Learned estimates of DFT results for materials that may not exist (not calculations):

With ML-r²SCAN+rVV10, we obtain for amorphous Al46Hf32Y22 oxide (remark: a learned potential made the glass) an energy of formation ΔEf of -3.55 eV/atom.
Calculations on Hf0.65B0.21Si0.14 glass with ML-DFT (r2SCAN) (remark: a learned potential made the glass) yield an energy of formation ΔEf of -0.36 eV/atom.
Calculations on Ti0.34Nb0.34Ge0.32O2.17 glass with ML-r²SCAN+rVV10 (remark: a learned potential made the glass) yield an energy of formation ΔEf of -2.63 eV/atom.
Calculations on Zr0.74Al0.24In0.02O1.87 glass with ML-r²SCAN+rVV10 (remark: a learned potential made the glass) yield an energy of formation ΔEf of -3.54 eV/atom.
Calculations on Ni0.53Ir0.38Ta0.09 glass with ML-DFT (r2SCAN) (remark: a learned potential made the glass) yield an energy of formation ΔEf of 0.00 eV/atom.
Calculations on amorphous Zn55W30Si15 oxide with ML-r²SCAN+rVV10 (remark: a learned potential made the glass) yield an energy of formation ΔEf of -2.11 eV/atom.
With ML-DFT (r2SCAN), we obtain for Hf0.8Ni0.09N0.06Ta0.05 glass (remark: a learned potential made the glass) an energy of formation ΔEf of -0.16 eV/atom.
Calculations on amorphous Hf66Ti31Zr3 oxide with ML-r²SCAN+rVV10 (remark: a learned potential made the glass) yield an energy of formation ΔEf of -3.61 eV/atom.
Calculations on Te0.69Si0.17Se0.1Ge0.04 glass with ML-r²SCAN+rVV10 (remark: a learned potential made the glass) yield an energy of formation ΔEf of 0.00 eV/atom.
Calculations on Hf0.57Lu0.28Al0.15O1.78 glass with ML-r²SCAN+rVV10 (remark: a learned potential made the glass) yield an energy of formation ΔEf of -3.68 eV/atom.
Calculations on Ni0.66As0.2Nb0.09Si0.05 glass with ML-DFT (r2SCAN) (remark: a learned potential made the glass) yield an energy of formation ΔEf of -0.27 eV/atom.
Calculations on Al0.72La0.21Si0.07O1.54 glass with ML-r²SCAN+rVV10 (remark: a learned potential made the glass) yield an energy of formation ΔEf of -3.34 eV/atom.